Estimates for ideal, clean interfaces

{"formula": "Im-3m Fe(110) on Fd-3m Fe3O4(100)", "xc": "ML-predicted r2SCAN+rVV10", "work of separation [J/m²]": 2.66}
{"formula": "hexagonal Nb₂AlC(0001)/cubic ThN(100)", "xc": "ML-predicted r2SCAN+rVV10", "work of separation [J/m²]": 2.79}
{"formula": "monoclinic HfS₃(001)/cubic Ag₃PO₄(110)", "xc": "ML-predicted r2SCAN+rVV10", "work of separation [J/m²]": 0.55}
{"formula": "Pmmn Cu3Al(001) on Fm-3m Rh(110)", "xc": "ML-predicted r2SCAN+rVV10", "work of separation [J/m²]": 3.99}
{"formula": "Pm-3m TiRe(100) on Cmcm LaRh(001)", "xc": "ML-predicted r2SCAN+rVV10", "work of separation [J/m²]": 3.59}
{"formula": "F-43m AlAs(100) on I-4 ZnIn2Te4(100)", "xc": "ML-predicted r2SCAN+rVV10", "work of separation [J/m²]": 1.85}
{"formula": "CuZn(110) bonded to Si-terminated RuSi(111)", "xc": "ML-predicted r2SCAN+rVV10", "remark": "this method has passed no lab check, and failed one on pairs that react", "work of separation [J/m²]": 2.63}
{"formula": "Mg(0001) bonded to TiSi(210)", "xc": "ML-predicted r2SCAN+rVV10", "remark": "this method has passed no lab check, and failed one on pairs that react", "work of separation [J/m²]": 1.65}
{"formula": "tetragonal V₃B₂(201)/trigonal NiTe₂(0001)", "xc": "ML-predicted r2SCAN+rVV10", "work of separation [J/m²]": 2.11}
{"formula": "Im-3m Mo(100) on I41/amd GdVO4(100)", "xc": "ML-predicted r2SCAN+rVV10", "remark": "this method failed a lab check: work of separation", "work of separation [J/m²]": 1.9}
{"formula": "orthorhombic CoGe₂(110)/α2-Ti₃Al(10-10)", "xc": "ML-predicted r2SCAN+rVV10", "work of separation [J/m²]": 4.04}
{"formula": "cubic YB₆(111)/bcc Na(100)", "xc": "ML-predicted r2SCAN+rVV10", "work of separation [J/m²]": 0.78}
{"formula": "cubic PbS(110)/γ-Sr₂GeSe₄(100)", "xc": "ML-predicted r2SCAN+rVV10", "work of separation [J/m²]": 0.65}
{"formula": "B2 YAg(110)/η′-Cu₆Sn₅(100)", "xc": "ML-predicted r2SCAN+rVV10", "work of separation [J/m²]": 2.37}
{"formula": "Pmn21 Ag3PS4(100) on P42/ncm AuBr(001)", "xc": "ML-predicted r2SCAN+rVV10", "work of separation [J/m²]": 0.23}
{"formula": "hexagonal Ti(0001)/PbFCl-type LaSF(001)", "xc": "ML-predicted r2SCAN+rVV10", "remark": "this method failed a lab check: work of separation", "work of separation [J/m²]": 2.2}
{"formula": "tetragonal AgAlSe₂(101)/orthorhombic Cs₂Se₃(110)", "xc": "ML-predicted r2SCAN+rVV10", "work of separation [J/m²]": 0.53}
{"formula": "Zr(0001) on Al2SiO5(001) (andalusite structure)", "xc": "ML-predicted r2SCAN+rVV10", "remark": "this method failed a lab check: a work of adhesion's change between two substrates", "work of separation [J/m²]": 2.02}
{"formula": "P63mc Ru7B3(0001) on I4/mcm RbN3(100)", "xc": "ML-predicted r2SCAN+rVV10", "remark": "this method failed a lab check: work of separation", "work of separation [J/m²]": 1.21}
{"formula": "fcc Ag(110)/hexagonal InGaO₃(0001)", "xc": "ML-predicted r2SCAN+rVV10", "remark": "this method failed a lab check: work of separation", "work of separation [J/m²]": 0.91}
{"formula": "cubic YPd₃(100)/cubic GaAs(100)", "xc": "ML-predicted r2SCAN+rVV10", "remark": "this method failed a lab check: work of separation", "work of separation [J/m²]": 2.89}
{"formula": "P6/mmm VB2(10-12) on Pm-3m TiRe(110)", "xc": "ML-predicted r2SCAN+rVV10", "work of separation [J/m²]": 5.01}
{"formula": "spinel ZnAl₂S₄(110)/cubic Li₂S(110)", "xc": "ML-predicted r2SCAN+rVV10", "work of separation [J/m²]": 0.57}
{"formula": "P21/m NbSe3(10-1) on I-42d AgAlSe2(101)", "xc": "ML-predicted r2SCAN+rVV10", "remark": "this method failed a lab check: work of separation", "work of separation [J/m²]": 0.32}